Surrogate-model predictions

formula & symmetry & case & theory & remark & result \\
\hline
monoclinic gallium oxide & - & Cu$_{\mathrm{i}}$-Cr$_{\mathrm{i}}$ associate & ML-estimated HSE06 & - & pairing energy for neutral pair from neutral constituents (positive = bound) 0.6 eV \\
CuAu-type In$_{0.5}$Ga$_{0.5}$As & - & Fe$_{\mathrm{i}}$-Sc$_{\mathrm{In}}$ associate, ordered alloy structure & ML-predicted HSE06 & - & pairing energy for Sc$_{\mathrm{In}}^{0}$ + Fe$_{\mathrm{i}}^{0}$ ⇌ (Sc$_{\mathrm{In}}$–Fe$_{\mathrm{i}}$)$^{0}$ (positive = bound) 0.13 eV \\
α-quartz silica & - & Cu$_{\mathrm{i}}$-v$_{\mathrm{O}}$ associate & surrogate HSE06 & shallow levels aren't counted & (+3/+4) defect level above the top of the valence band 0.42 eV \\
monoclinic ordered Hf$_{0.5}$Zr$_{0.5}$O$_{2}$ & Pc & Y$_{\mathrm{Zr}}$-Na$_{\mathrm{Hf}}$ associate, ordered alloy structure & surrogate HSE06 & - & pairing energy for Na$_{\mathrm{Hf}}^{+1}$ + Y$_{\mathrm{Zr}}^{+1}$ ⇌ (Na$_{\mathrm{Hf}}$–Y$_{\mathrm{Zr}}$)$^{+2}$ (positive = bound) 0.68 eV \\